crystal  symmetry  system  theory  remark  result
β-In₀.₂₅Al₀.₇₅GaO₃/β-Al₁.₂₅In₀.₂₅Ga₀.₅O₃ heterojunction (substrate: β-Al₁.₅In₀.₅O₃(001))  -  -  an ML model of a dielectric-dependent hybrid+SOC  this method failed a lab check  electron barrier from the first layer into the second 0.21 eV
Tl₅V₆Sb₉O₄₀  C2  -  ML-HSE06 hybrid DFT  -  formation energy -1.69 eV per atom
amorphous Si67Ta24Ti9 oxide  -  -  ML-r2SCAN meta-GGA  a learned potential made the glass  predicted gap with tail states 3.80 eV
amorphous Si68Ti32 oxide  -  -  ML-HSE06 hybrid DFT  a learned potential made the glass  predicted gap with tail states 4.79 eV
AlP₀.₈₁₂₅As₀.₁₈₇₅/Mg₀.₂₅Zn₀.₇₅Se heterojunction (substrate: ZnSe(001))  -  -  ML-HSE06+SOC  this method failed a lab check  hole barrier from the first layer into the second 0.38 eV
Al₇CrTa₁₆O₄₈  Fmmm  -  ML-r2SCAN meta-GGA  -  bulk modulus 253 GPa
R-3m B6O(01-12) on F-43m ZnSe(100), fit 2  -  -  ML-r2SCAN+rVV10 with HSE06 band edges  -  valence offset (film less substrate) 0.19 eV
cesium metatantalate (CsTaO₃)  P31m  -  ML-r2SCAN meta-GGA  without LO-TO splitting  highest zone-center phonon 839 cm⁻¹
C₁₂H₂₀BPS  P2₁  -  ML-r2SCAN+rVV10  -  electron effective mass 4.4 electron masses
Cd₂SeTe(001)–PdCu interface  -  -  ML-r2SCAN with HSE06 band edges  this method failed a lab check  electron barrier 0.10 eV
Ti5VN4  C2/m  (11-2) surface  ML-r2SCAN meta-GGA  -  surface energy 1.76 J/m²
TlCu₃O₂  P-3m1  -  ML-r2SCAN+U and HSE06  -  static dielectric constant 10.3